Note: every value here is a machine-learned estimate of the named method's result; none was calculated or measured. Some random noise has been added.

As for a substitutional Al atom where Ba meets SiGe(110) (remark: an idealized interface), the segregation energy (minimum dopant energy over interface sites minus its energy within the semiconductor) with surrogate r2SCAN comes out at -0.76 eV.
In this work, the segregation energy (best interface site versus semiconductor bulk, negative values favour pile-up) for one Ti atom in an interstitial position placed at the Mn5Ge3-on-SiGe(110) interface (remark: an idealized interface) at the surrogate r2SCAN level is -2.1 eV.
The value we adopt for the surrogate r2SCAN solute segregation energy (energy with the dopant at its preferred interface site less that with it in the semiconductor) of a single Fe interstitial at the interface of NbH2 on Si(110) (remark: an idealized interface) is -2.00 eV.
In the case of an interface between Li and SiGe(001) containing an interstitial Al atom (remark: an idealized interface), the minimum segregation energy (interface minus semiconductor interior, at the most favourable site) from surrogate r2SCAN is about -2.3 eV.
This section concerns the S-on-Ge substitution at an interface site in the amorphous Ga2O3/Ge(001) stack (remark: an idealized interface; a learned potential made the glass), whose best-site segregation energy in surrogate r2SCAN is -1.3 eV.
Estimated bulk-to-interface segregation energy for the Ta5Si3/Si(111) interface with the Ta interstitial (remark: an idealized interface) (surrogate r2SCAN): -2.39 eV.
For a system consisting of a single Be atom replacing Si at the interface between Rh2Si and Si(110) (remark: an idealized interface), the surrogate r2SCAN interfacial segregation energy is -2.1 eV.
Note on Se on a host lattice site located at the Ge(110)/Mo3Si (A15) boundary (remark: an idealized interface): interface segregation energy (lowest-energy interface site minus semiconductor bulk site) with surrogate r2SCAN is about -2.09 eV.
Surrogate r2SCAN puts the segregation energy (final minus initial energy as the dopant leaves the semiconductor interior for the best interface site) for Be on the Si sublattice at the junction of Nb (bcc) and Si(110) (remark: an idealized interface) at -2.1 eV.
The surrogate r2SCAN result for the interface segregation energy (lowest-energy interface site minus semiconductor bulk site) of the Ni_i defect in the interfacial region of Y2C (relaxed from COD 1531888)/Si(001) (remark: an idealized interface) is about -2.61 eV.
With surrogate r2SCAN, the segregation energy per atom (most stable interface position minus a position inside the semiconductor) for the Ta2Co/Si(001) heterointerface hosting P on the Si sublattice (remark: an idealized interface) is about -0.9 eV.
Within surrogate r2SCAN, the solute segregation energy (energy with the dopant at its preferred interface site less that with it in the semiconductor) for interstitial B sitting between the Mg (hcp) film and the Si(110) surface (remark: an idealized interface) comes to -3.0 eV.
For a single C interstitial at the junction of PdSi (MnP type) and Si(110) (remark: an idealized interface), we find the surrogate r2SCAN segregation energy (best interface site versus semiconductor bulk, negative values favour pile-up) to be about -1.70 eV.
For reference, the surrogate r2SCAN interfacial segregation energy for an interstitial Ta atom where Nb meets Ge(111) (remark: an idealized interface) is -4.2 eV.
Entry for the Cr_i defect at an interface site in the Lu/SiGe(110) stack (remark: an idealized interface): surrogate r2SCAN segregation energy (dopant energy at the best interface site minus that inside the semiconductor) = -2.57 eV.
Here the best-site segregation energy for the Cl_i defect at the plane of contact between LaCu2 and Ge(110) (remark: an idealized interface) is given by surrogate r2SCAN as -4.6 eV.
For the Bi-on-Ge substitution at the interface between Pd2Ge and Ge(111) (remark: an idealized interface), surrogate r2SCAN gives the bulk-to-interface transfer energy (dopant energy at the best interface site minus that in the semiconductor) as -1.3 eV.
